Surrogate-model predictions

Compound  Space group  Case  Theory  Result
3C-SiC  F-43m  P on C's site next to interstitial Li  estimated hybrid DFT (HSE06)  binding energy E$_{b}$ (positive = bound) for neutral defects -0.33 eV
hafnium oxide (HfO$_{2}$)  Pca2$_{1}$  defect pair of tantalum on the hafnium site and the manganese interstitial  estimated hybrid DFT (HSE06)  binding energy E$_{b}$ (positive = bound) for Ta$_\text{Hf}^{+1}$ + Mn$_\text{i}^{0}$ ⇌ (Ta$_\text{Hf}$-Mn$_\text{i}$)$^{+1}$ 0.36 eV